Estimated by a model fitted to DFT

ML-estimated hybrid DFT (HSE06) run on diamond cubic elemental silicon, interstitial Cu atom complexed with an interstitial vanadium atom finished: binding energy for Cuᵢ¹⁺ + vanadiumᵢ⁰ → (Cuᵢ–vanadiumᵢ)¹⁺ (positive means attraction) = 0.59 eV
ML-estimated HSE06 run on 4H-SiC, complex of a Bi_Si substitution and a C vacancy finished: binding energy of the +1 complex = 2.58 eV
estimated HSE06 run on monoclinic ZrO2, Fe replacing a Zr atom beside substitutional Ba on the Zr sublattice finished: complex binding energy with E_F at mid-gap = 0.06 eV
surrogate HSE06 run on wurtzite GaN, Be_i-Ni_i complex finished: neutral complex dissociation energy = 0.67 eV